Estimates for ideal, clean interfaces

Compound & Method & Remark & Interfacial work of separation [J m-2] \\
\hline
Mg$_{4}$Nb$_{2}$O$_{9}$(0001) covered by Li$_{2}$S(111) & ML-predicted r2SCAN+rVV10 & - & 1.11 \\
orthorhombic perovskite-type LaGaO$_{3}$(010)/CoAl(110) interface & ML-predicted r2SCAN+rVV10 & this method failed a lab check: a work of adhesion's change between two substrates & 2.34 \\
R-3 ZnSnF6(01-12) on P3121 GaPO4(0001) & ML-predicted r2SCAN+rVV10 & - & 0.77 \\
MgO$_{2}$H$_{2}$(0001) covered by LuMg(100) & ML-predicted r2SCAN+rVV10 & this method failed a lab check: work of separation & 0.8 \\
CuSe$_{2}$(010) covered by hexagonal C(0001) & ML-predicted r2SCAN+rVV10 & - & 0.28 \\
TiO$_{2}$(101) [P4$_{2}$/mnm] covered by Nb$_{2}$AlC(0001) & ML-predicted r2SCAN+rVV10 & this method failed a lab check: work of separation & 3.08 \\
ZrAl$_{3}$(101) covered by V$_{3}$B$_{2}$(100) & ML-predicted r2SCAN+rVV10 & - & 4.25 \\
TmNiSb(110) covered by La$_{3}$TaO$_{7}$(100) & ML-predicted r2SCAN+rVV10 & - & 1.18 \\
cubic CsPbBr$_{3}$(110) covered by Sr$_{3}$Sn$_{2}$O$_{7}$(100) & ML-predicted r2SCAN+rVV10 & - & 0.38 \\
PdSb$_{2}$(110) covered by NbC(100) & ML-predicted r2SCAN+rVV10 & - & 1.49 \\
CaI$_{2}$(0001) covered by RbTmS$_{2}$(0001) & ML-predicted r2SCAN+rVV10 & - & 0.15 \\
hexagonal MoS$_{2}$(0001) covered by VIr$_{3}$(111) & ML-predicted r2SCAN+rVV10 & this method failed a lab check: work of separation & 1.69 \\
cubic GaN(110) covered by Hf(10$\bar{1}$1) & ML-predicted r2SCAN+rVV10 & this method failed a lab check: work of separation & 3.67 \\
RuO$_{2}$(101) covered by Bi$_{4}$Se$_{3}$(0001) & ML-predicted r2SCAN+rVV10 & - & 0.59 \\
Fm-3m LaMg3(100) on Fd-3m LiZn(111) & ML-predicted r2SCAN+rVV10 & - & 1.4 \\
In(110) covered by NiSi(011) & ML-predicted r2SCAN+rVV10 & - & 1.67 \\